## Y5In2Se2 (Immm), (012)-oriented surface
ML-r2SCAN results
E_surf: 0.8 J/m²

## TeAsOF7 (Pnma), (100) surface
ML-r2SCAN+rVV10 results
ionization potential: 9.8 eV

## Zn2InGe9SbN16 (P-1), temperature: 300
ML-r2SCAN results
average LTC at 300 K excluding isotope scattering, from r2SCAN Boltzmann transport calculations: 30 W/(m·K)

## KScP2Se7 (P-1)
ML-r2SCAN and r2SCAN+rVV10 results
ε∞: 5.9

## Cu5Sb10Pd6Se3 (Immm)
ML-r2SCAN results
bulk modulus B0: 92 GPa

## KBa6GaGe4Te6 (Cmcm)
ML-HSE06 results
estimated bandgap energy: 1.4 eV

## amorphous La69Al22Zr9 oxynitride with 11% N
ML-r2SCAN results
remark: a learned potential made the glass
DC dielectric constant: 23

## Zr3C4 (P4/mmm)
ML-r2SCAN results
heat of formation: -0.6 eV per atom

## RhPd5 (Cmmm)
ML-r2SCAN results
plasma energy ħω_p: 5.9 eV

## C8H12Cl4CuN6 (P21/c)
ML-r2SCAN+rVV10 results
electron effective mass m*: 16 mₑ

## Na2VF6 (R3c)
ML-r2SCAN+U results
hole eff. mass: 20 mₑ

## Cs (caesium) (Im-3m), dilute Si dopant
ML-r2SCAN results
solution energy relative to the elemental solute: 0.9 eV

## La2BiN (P4/nmm), nitrogen vacancy (V_{N}) diffusion, path: the easiest
ML-r2SCAN on a learned potential's paths results
diffusion barrier: 1.8 eV

## AcTiMnF6 (Pm), 300 K
ML-r2SCAN+U results
κL (isotopically pure): 1.7 W/(m·K)

## BaPtGa3 (Cmcm)
ML-r2SCAN results
heat of formation: -0.7 eV per atom

## monolayer PtSe2 in contact with CuZn(110)
ML-r2SCAN+rVV10 with HSE06 band edges results
remark: this method failed a lab check
electron injection barrier: 0.9 eV

## CuHgAlSe3 (C2221), hydrogen at an interstitial site (H_{i})
an ML model of the study of a defect (r2SCAN+rVV10, against HSE06's band edges) results
remark: further charges may be stable
mid-gap defect formation energy in the most favourable chemical-potential limit: 1.4 eV

## Ag2Sn (P-62m)
ML-r2SCAN, quasi-harmonic to first order results
direction-averaged linear expansion coefficient αL(300 K) computed with the r2SCAN functional: 24 ×10⁻⁶ K⁻¹

## Zn2TiAu (Fm-3m), neutral zinc vacancy (VZn), in the zinc-rich limit
ML-r2SCAN results
ΔEf: 0.4 eV

## monolayer HfSe2 in contact with Au(111)
ML-r2SCAN+rVV10 results
energy per unit area to separate the interface into unrelaxed slabs: 0.6 J/m²

## monolayer WSi2N4 on ZrSiSe
ML-r2SCAN+rVV10 with HSE06 band edges results
remark: this method failed a lab check
electron injection barrier: 2.0 eV

## Re(0001) deposited on V-terminated VB2(0001)
ML-r2SCAN+rVV10 results
remark: this method failed a lab check
ideal work of separation: 5.9 J/m²

## orthorhombic Ru2Ge3, arsenic-for-germanium substitution (AsGe)
ML-r2SCAN with HSE06 band edges results
remark: further charges may be stable
(0/-1) charge transition level above the VBM: 0.8 eV

## NaLaRu4As4 (P4mm)
ML-r2SCAN results
estimated bandgap energy: 0.0 eV